Values estimated by a neural network for possibly hypothetical materials (not calculations):

ML-HSE06 with spin–orbit coupling run on junction between GaP1−xSbx (x = 0.75) and InxGa1−xAs (x = 0.1875), pseudomorphic on Ge(110) (remark: this method failed a lab check) finished: electron barrier from the first layer into the second = -0.14 eV
ML-HSE06 with spin–orbit coupling run on MgSe0.875Te0.125/Si0.75Ge0.25 on Al0.8125Ga0.1875As(001) (remark: this method failed a lab check) finished: electron barrier from the first layer into the second = -0.66 eV
ML-HSE06 with spin–orbit coupling run on junction between AlAs0.5P0.25Sb0.25 and MgS, pseudomorphic on GaAs(001) (remark: this method failed a lab check) finished: electron barrier from the first layer into the second = 0.32 eV
ML-HSE06 with spin–orbit coupling run on junction between InxGa1−xP (x = 0.1875) and In0.75Al0.25As0.375P0.625, pseudomorphic on GaAs(001) (remark: this method failed a lab check) finished: electron barrier from the first layer into the second = -0.17 eV
ML-HSE06 with spin–orbit coupling run on Si0.125Ge0.875/ZnSe on Si(110) (remark: this method failed a lab check) finished: electron barrier from the first layer into the second = 0.16 eV
ML-HSE06 with spin–orbit coupling run on junction between Ge and Si1−xGex (x = 0.125), pseudomorphic on Si0.59Ge0.41(001) (remark: this method failed a lab check) finished: electron barrier from the first layer into the second = -0.54 eV
ML-HSE06 with spin–orbit coupling run on junction between MgSe1−xTex (x = 0.25) and InxGa1−xP (x = 0.75), pseudomorphic on InP(001) (remark: this method failed a lab check) finished: electron barrier from the first layer into the second = -0.76 eV
ML-HSE06 with spin–orbit coupling run on junction between AlAs1−xPx (x = 0.375) and ZnS1−xTex (x = 0.5), pseudomorphic on GaAs(001) (remark: this method failed a lab check) finished: electron barrier from the first layer into the second = 0.41 eV
ML-HSE06 with spin–orbit coupling run on junction between AlxGa1−xP (x = 0.6875) and In0.125Al0.375Ga0.5P, pseudomorphic on GaP(001) (remark: this method failed a lab check) finished: electron barrier from the first layer into the second = 0.15 eV
ML-HSE06 with spin–orbit coupling run on junction between AlxGa1−xP (x = 0.25) and HgxZn1−xSe (x = 0.0625), pseudomorphic on GaAs(110) (remark: this method failed a lab check) finished: electron barrier from the first layer into the second = -0.22 eV
ML-HSE06 with spin–orbit coupling run on Al0.75Ga0.25P/GaP on Zn0.4375Mg0.5625S(001) (remark: this method failed a lab check) finished: electron barrier from the first layer into the second = 0.33 eV
ML-HSE06 with spin–orbit coupling run on Cd0.0625Mg0.9375S0.5625Se0.125Te0.3125/GaSb on GaSb(110) (remark: this method failed a lab check) finished: electron barrier from the first layer into the second = -0.15 eV
ML-HSE06 with spin–orbit coupling run on junction between Si1−xGex (x = 0.28125) and Si1−xSnx (x = 0.125), pseudomorphic on Si0.9375Sn0.0625(001) (remark: this method failed a lab check) finished: electron barrier from the first layer into the second = -0.06 eV
ML-HSE06 with spin–orbit coupling run on junction between AlxGa1−xN (x = 0.0625) and InxAl1−xN (x = 0.1875), pseudomorphic on AlN(10−10) (remark: this method failed a lab check) finished: electron barrier from the first layer into the second = 0.13 eV
ML-HSE06 with spin–orbit coupling run on junction between Si1−xGex (x = 0.3125) and Si1−xGex (x = 0.34375), pseudomorphic on Ge(001) (remark: this method failed a lab check) finished: electron barrier from the first layer into the second = 0.03 eV
ML-HSE06 with spin–orbit coupling run on junction between AlAs1−xSbx (x = 0.0625) and GaAs1−xSbx (x = 0.8125), pseudomorphic on InP(001) (remark: this method failed a lab check) finished: electron barrier from the first layer into the second = 0.12 eV